Estimates for ideal, clean interfaces

formula, functional, remark, ideal work of separation [J/m2]
SnWO4(010)/MoSe2(0001) junction, surrogate r²SCAN+rVV10, -, 0.21
Rh(100)/Pd4Se(110) junction, surrogate r²SCAN+rVV10, -, 3.82
Na2O(110) covered by Li(110), surrogate r²SCAN+rVV10, this method failed a lab check: a work of adhesion's change between two substrates, 1.04
AlTi4N3(0001)/SrCaSn(100) junction, surrogate r²SCAN+rVV10, this method failed a lab check: work of separation, 1.53
Tb(0001)/LaGa2(0001) junction, surrogate r²SCAN+rVV10, -, 2.77
Hf5Si3(10-11)/Pd2B(110) junction, surrogate r²SCAN+rVV10, -, 3.66
MoSi-terminated Mo3Si(001) covered by Ca(001), surrogate r²SCAN+rVV10, "this method has passed no lab check, and failed one on pairs that react", 2.23
PrPt2(110)/Y3TaO7(100) junction, surrogate r²SCAN+rVV10, this method failed a lab check: work of separation, 2.21
Fm-3m Co(100) on I4/mcm Mo5Si3(110), surrogate r²SCAN+rVV10, -, 4.71
K2HgO2(001)/NaH(100) junction, surrogate r²SCAN+rVV10, -, 0.23
Ni3Si(111)/Al5C3N(0001) junction, surrogate r²SCAN+rVV10, this method failed a lab check: work of separation, 1.85
WO2(111) covered by Mg(0001), surrogate r²SCAN+rVV10, "this method has passed no lab check, and failed one on pairs that react", 1.54
Bi(01-12)/VTc(100) junction, surrogate r²SCAN+rVV10, -, 3.05
YSi(010) covered by Be(0001), surrogate r²SCAN+rVV10, "this method has passed no lab check, and failed one on pairs that react", 2.22
Ni2Si(100)/Ta5B6(010) junction, surrogate r²SCAN+rVV10, -, 5.07
WN(10-10)/PtSi(011) junction, surrogate r²SCAN+rVV10, -, 1.34
TmAu(110)/Sr2Nb2O7(010) junction, surrogate r²SCAN+rVV10, this method failed a lab check: work of separation, 1.54
AlGaAs2(001) [zincblende (100)]/AgCuS(110) junction, surrogate r²SCAN+rVV10, -, 1.09
CaMoO4(112)/t-HfO2(100) junction, surrogate r²SCAN+rVV10, -, 0.96
Ti5Se4(110)/SrGa2Te4(010) junction, surrogate r²SCAN+rVV10, this method failed a lab check: work of separation, 0.5
Bi(01-12)/CdAs2(110) junction, surrogate r²SCAN+rVV10, this method failed a lab check: work of separation, 0.72
MgAg(111)/RbSmO2(0001) junction, surrogate r²SCAN+rVV10, this method failed a lab check: work of separation, 0.36
ScS(100)/Cs2HgO2(110) junction, surrogate r²SCAN+rVV10, this method failed a lab check: work of separation, 1.27
SnO2(100) covered by Sb(0001), surrogate r²SCAN+rVV10, this method failed a lab check: a work of adhesion's change between two substrates, 0.46